Surrogate-model predictions

1. m-zirconia, Ga-W pair (Ga(O)–W(Zr)): surrogate hybrid DFT (HSE06) (remark: shallow levels aren't counted) ε(7+/5+) − E_v 1.72 eV
2. α-alumina (R-3c, #167), Si-Li pair (Si(O)–Li(i)): ML-hybrid DFT (HSE06) association energy (Si(O)^2+ + Li(i)^+ → (Si(O)-Li(i))^3+, positive means attraction) -0.13 eV
3. rock-salt magnesium oxide, diffusion of the I(O)-Va(O) complex, q=+1: estimated DFT (r2SCAN) migration barrier 4.48 eV
4. monoclinic hafnium oxide (P21/c, #14), Li-Lu pair (Li(Hf)–Lu(Hf)): ML-predicted hybrid DFT (HSE06) (remark: shallow levels aren't counted) ε(0/−) − E_v 1.06 eV
5. α-quartz germanium dioxide, B(i) diffusion, q=+3: surrogate DFT (r2SCAN) migration barrier 0.84 eV
6. α-quartz silica, Lu-vacancy pair (Lu(Si)–Va(Si)): surrogate hybrid DFT (HSE06) association energy (Lu(Si)^+ + Va(Si)^0 → (Lu(Si)-Va(Si))^+, positive means attraction) 4.03 eV
7. wurtzite aluminum nitride, Mg-Be pair (Mg(Al)–Be(i)): surrogate hybrid DFT (HSE06) association energy (Mg(Al)^- + Be(i)^0 → (Mg(Al)-Be(i))^-, positive means attraction) 0.24 eV
8. 4H-silicon carbide, Mg-O pair (Mg(C)–O(i)): surrogate hybrid DFT (HSE06) association energy (Mg(C)^2- + O(i)^0 → (Mg(C)-O(i))^2-, positive means attraction) 0.86 eV